P63/mmc Pr(0001) on P4mm BaTiO3(110) by ML-r2SCAN+rVV10 with HSE06 band edges (remark: this method failed a lab check; 4f levels left out) → Schottky barrier height for electrons 0.03 eV
Ag(111) on top of Cu2CdSiS4(110) by ML-r2SCAN+rVV10 with HSE06 band edges (remark: this method failed a lab check) → Schottky barrier height for electrons 1.16 eV
Na(111) on top of Sb2AsS2(20-1) by ML-r2SCAN+rVV10 with HSE06 band edges (remark: this method failed a lab check) → Schottky barrier height for electrons 0.10 eV
Fm-3m TiN(100) on F-43m BAs(111)B, fit 2 by ML-r2SCAN+rVV10 with HSE06 band edges (remark: this method failed a lab check) → Schottky barrier height for electrons 1.54 eV
YNi2(110) on top of Ca3Ti2O7(100) by ML-r2SCAN+rVV10 with HSE06 band edges (remark: this method failed a lab check) → Schottky barrier height for electrons 0.26 eV
Bi(0001) on top of HfGeTe4(010) by ML-r2SCAN+rVV10 with HSE06 band edges (remark: this method failed a lab check) → Schottky barrier height for electrons 0.33 eV
P-3m1 HfTe2(0001) on R-3c RhF3(0001) by ML-r2SCAN+rVV10 with HSE06 band edges (remark: this method failed a lab check) → Schottky barrier height for electrons 1.51 eV
Ti(0001) on top of RbTbSe2(11-20), fit 2 by ML-r2SCAN+rVV10 with HSE06 band edges (remark: this method failed a lab check; 4f levels left out) → Schottky barrier height for electrons 0.22 eV